Surrogate-model predictions

{"formula": "TiN (100) deposited on WB2 (0001)", "xc": "ML-predicted r²SCAN+rVV10", "work of separation [J/m²]": 3.03}
{"formula": "Pd2B (101) deposited on Rb2Se (111)", "xc": "ML-predicted r²SCAN+rVV10", "remark": "this method failed a lab check: work of separation", "work of separation [J/m²]": 0.79}
{"formula": "YScO3 (100) deposited on Ga2Se3 (010)", "xc": "ML-predicted r²SCAN+rVV10", "work of separation [J/m²]": 1.12}
{"formula": "AlSb (111)A deposited on InAs (111)A", "xc": "ML-predicted r²SCAN+rVV10", "work of separation [J/m²]": 1.54}
{"formula": "Pt3Sn(111) on TiN(110) (rock salt structure)", "xc": "ML-predicted r²SCAN+rVV10", "remark": "this method has passed no lab check, and failed one on pairs that react", "work of separation [J/m²]": 3.19}
{"formula": "Sc(0001) on B-ended TaB2(0001) (aluminium diboride structure)", "xc": "ML-predicted r²SCAN+rVV10", "remark": "this method has passed no lab check, and failed one on pairs that react", "work of separation [J/m²]": 5.28}
{"formula": "Ti3Al (0001) deposited on VTc (111)", "xc": "ML-predicted r²SCAN+rVV10", "work of separation [J/m²]": 4.8}
{"formula": "Pnnm Zr2Se(100) on Fm-3m Ir(111)", "xc": "ML-predicted r²SCAN+rVV10", "work of separation [J/m²]": 3.34}
{"formula": "SnO2 (110) deposited on RuSi (100)", "xc": "ML-predicted r²SCAN+rVV10", "work of separation [J/m²]": 1.91}
{"formula": "Cm AlGa3N4(010) [wurtzite (11-20)] on P2/c YTaO4(001)", "xc": "ML-predicted r²SCAN+rVV10", "work of separation [J/m²]": 2.55}
{"formula": "Fm-3m ScAs(100) on C2/c Cu6Sn5(001)", "xc": "ML-predicted r²SCAN+rVV10", "work of separation [J/m²]": 1.16}
{"formula": "Nb2AlC (0001) deposited on WS2 (0001)", "xc": "ML-predicted r²SCAN+rVV10", "remark": "this method failed a lab check: work of separation", "work of separation [J/m²]": 2.1}
{"formula": "Li2Te (111) deposited on Ba4As2O (101)", "xc": "ML-predicted r²SCAN+rVV10", "work of separation [J/m²]": 0.57}
{"formula": "Im-3m Cr(110) on C2/m Nb2Se(100)", "xc": "ML-predicted r²SCAN+rVV10", "work of separation [J/m²]": 2.86}
{"formula": "Ti2GaN (10-11) deposited on ScRh3 (100)", "xc": "ML-predicted r²SCAN+rVV10", "work of separation [J/m²]": 4.33}
{"formula": "Na (111) deposited on FeCo (110)", "xc": "ML-predicted r²SCAN+rVV10", "work of separation [J/m²]": 1.55}